{"compound": "AlHf3NiRh2Zn2", "space_group": "Amm2, no. 38", "method": "ML-r²SCAN", "lowest plasma frequency [eV]": 2.51}
{"compound": "Hf3MgAg4", "space_group": "P4/mmm", "method": "ML-r²SCAN", "lowest plasma frequency [eV]": 3.94}
{"compound": "Au8C7NNb16", "space_group": "P63/mmc, no. 194", "method": "ML-r²SCAN", "lowest plasma frequency [eV]": 2.53}
{"compound": "Pd5Sn3Sr2", "space_group": "Ibam, no. 72", "method": "ML-r²SCAN", "lowest plasma frequency [eV]": 2.67}
{"compound": "BaHoPb", "space_group": "I4/mmm, no. 139", "method": "ML-r2SCAN+rVV10", "lowest plasma frequency [eV]": 0.57}
{"compound": "Hf2Sn3Ti", "space_group": "Cmmm, no. 65", "method": "ML-r²SCAN", "lowest plasma frequency [eV]": 2.89}
{"compound": "Al40VCo7Ru21", "space_group": "I4mm", "method": "ML-r²SCAN", "lowest plasma frequency [eV]": 1.73}
{"compound": "Ca9Rh2AuN9", "space_group": "Cmcm", "method": "ML-r²SCAN", "lowest plasma frequency [eV]": 0.50}
{"compound": "Cu3InV2", "space_group": "P4/mmm, no. 123", "method": "ML-r²SCAN", "lowest plasma frequency [eV]": 2.30}
{"compound": "As3Ge9Y4", "space_group": "Pmmm, no. 47", "method": "ML-r2SCAN+rVV10", "lowest plasma frequency [eV]": 2.03}
{"compound": "AlIr6Ti5", "space_group": "Immm, no. 71", "method": "ML-r²SCAN", "lowest plasma frequency [eV]": 2.39}
{"compound": "Br6Cl2CsMnPb2", "space_group": "R3m, no. 160", "method": "ML-r2SCAN+U+rVV10", "lowest plasma frequency [eV]": 0.36}